Machine-learning estimates, not calculations

R-3m Y2C(0001) on Pnma PdGe(111) | ML-estimated r2SCAN+rVV10 | work of separation W_sep 2.9 J m-2
cubic YIr2(110)/tetragonal CuGaS2(110) | ML-estimated r2SCAN+rVV10 (remark: this method failed a lab check: work of separation) | work of separation W_sep 2.3 J m-2
tetragonal Cr5B3(001)/hexagonal MoC(10-11) | ML-estimated r2SCAN+rVV10 | work of separation W_sep 5.6 J m-2
R-3m Bi4Se3(0001) on P6/mmm NdGa2(0001) | ML-estimated r2SCAN+rVV10 | work of separation W_sep 2.4 J m-2
Ta(110) deposited on LiGaO2(010) | ML-estimated r2SCAN+rVV10 (remark: this method failed a lab check: a work of adhesion's change between two substrates) | work of separation W_sep 2.6 J m-2
Pm-3m LaPb3(110) on I-4 Ti3Ge(110) | ML-estimated r2SCAN+rVV10 | work of separation W_sep 2 J m-2
tetragonal Nb5Ge3(110)/cubic KTaO3(110) | ML-estimated r2SCAN+rVV10 (remark: this method failed a lab check: work of separation) | work of separation W_sep 1.7 J m-2
hexagonal Tm(10-10)/orthorhombic GeS(100) | ML-estimated r2SCAN+rVV10 (remark: this method failed a lab check: work of separation) | work of separation W_sep 2.8 J m-2
Cmcm NbB(001) on I41/amd HfSiO4(101) | ML-estimated r2SCAN+rVV10 (remark: this method failed a lab check: work of separation) | work of separation W_sep 2 J m-2
fcc Pt(111)/hexagonal YB2(10-10) | ML-estimated r2SCAN+rVV10 | work of separation W_sep 6.1 J m-2
P63/mmc GaS(0001) on P63mc PbI2(0001) [4H polytype] | ML-estimated r2SCAN+rVV10 | work of separation W_sep 0.2 J m-2
cubic Ca(111)/C15 HfMo2(110) | ML-estimated r2SCAN+rVV10 | work of separation W_sep 2.2 J m-2
P-3m1 Ni2In3(10-10) on Fm-3m NbC(100) | ML-estimated r2SCAN+rVV10 | work of separation W_sep 2.1 J m-2
Pm-3m FeRh(110) on Pm-3m YPt3(110) | ML-estimated r2SCAN+rVV10 | work of separation W_sep 4.4 J m-2
Pnma CoB(110) on I4/mcm CuAl2(101) | ML-estimated r2SCAN+rVV10 | work of separation W_sep 3.7 J m-2
Pnma Ni2Si(001) on Pmmn Ag3Sn(100) | ML-estimated r2SCAN+rVV10 | work of separation W_sep 2.3 J m-2